Estimates from a network trained on simulations for possibly hypothetical materials:

| compound | functional | remark | barrier height for holes going from the first layer to the second layer [eV] |
|---|---|---|---|
| junction between In0.125Al0.5625Ga0.3125Sb and InAs (substrate: InAs(001)) | ML-HSE06 + spin-orbit coupling | this method failed a lab check | 0.5 |
| Al0.6875Ga0.3125As0.4375P0.1875Sb0.375/Al0.5Ga0.5As0.25Sb0.75 on InAs(001) | ML-HSE06 + spin-orbit coupling | this method failed a lab check | -0.2 |
| junction between InxAl1−xAs (x = 0.5) and AlSb (substrate: InP(001)) | ML-HSE06 + spin-orbit coupling | this method failed a lab check | -0.8 |
| AlAs0.375P0.625/Al0.5625Ga0.4375P on AlP(001) | ML-HSE06 + spin-orbit coupling | this method failed a lab check | 0.0 |
| junction between InxGa1−xAs (x = 0.25) and Al0.75Ga0.25As0.6875Sb0.3125 (substrate: GaAs(001)) | ML-HSE06 + spin-orbit coupling | this method failed a lab check | 0.0 |
| junction between InAs and InxAl1−xSb (x = 0.125) (substrate: In0.875Ga0.125As0.8125P0.1875(001)) | ML-HSE06 + spin-orbit coupling | this method failed a lab check | -0.4 |
| junction between AlAs1−xSbx (x = 0.75) and AlN1−xSbx (x = 0.5625) (substrate: In0.36Ga0.64As(110)) | ML-HSE06 + spin-orbit coupling | this method failed a lab check | 0.3 |
| junction between InAs and In0.125Al0.6875Ga0.1875As0.6875Sb0.3125 (substrate: InP(001)) | ML-HSE06 + spin-orbit coupling | this method failed a lab check | 0.1 |
| junction between Si1−xGex (x = 0.09375) and AlAs1−xSbx (x = 0.9375) (substrate: GaAs(001)) | ML-HSE06 + spin-orbit coupling | this method failed a lab check | -0.6 |
| junction between InxGa1−xAs (x = 0.8125) and MgS1−xSex (x = 0.375) (substrate: InP(001)) | ML-HSE06 + spin-orbit coupling | this method failed a lab check | 2.0 |
| junction between InxAl1−xP (x = 0.5625) and AlxGa1−xAs (x = 0.9375) (substrate: GaAs(001)) | ML-HSE06 + spin-orbit coupling | this method failed a lab check | -0.2 |
| In0.375Ga0.625As/In0.25Al0.75As on InP(001) | ML-HSE06 + spin-orbit coupling | this method failed a lab check | 0.4 |